Machine-learning estimates for known or invented materials (not first-principles results).

formula	space group	system	functional	remark	result
In₀.₇₅Al₀.₂₅P/In₀.₃₇₅Al₀.₆₂₅As heterojunction, pseudomorphic on InP(001)	-	-	ML-HSE06 + spin-orbit coupling	this method failed a lab check	valence band offset Ev(In₀.₇₅Al₀.₂₅P) − Ev(In₀.₃₇₅Al₀.₆₂₅As) -0.22 eV
rhombohedral N₁₁Na₁₃V₄	R3m	-	ML-DFT (r2SCAN)	-	ΔEf -0.62 eV per atom
triclinic C₆H₄BaN₂O₅	P1̄	(1 0 3) facet	ML-DFT (r2SCAN)	-	VBM depth below vacuum 6.08 eV
monolayer GaTe on Tl(0001)	-	-	ML-r2SCAN+rVV10	-	Wad (unrelaxed) 0.37 J/m²